Estimates, from a fitted model

# ML-estimated elastic stiffness c_12 [GPa]; ML-estimated enthalpy of formation [eV/atom]; ML-estimated compression modulus [GPa]
La₂Na₃Cl₉, 18.0 -2.47 26.4
Pb1.2Bi0.8Pd, 57 -0.24 69
Zr0.9Sc0.1O1.909, 144 -3.81 185
Pb₃SrBrF₇, 33.9 -2.64 52
Mg2.7Ni0.3Al2Si3O12, 111 -3.19 171
Pt₂Pr₂O₇, 145 -2.17 194
Cs6F4O, 12.1 -2.39 21.6
Fe₀.₉₉Zn₀.₀₁CO₃, 114 -1.56 118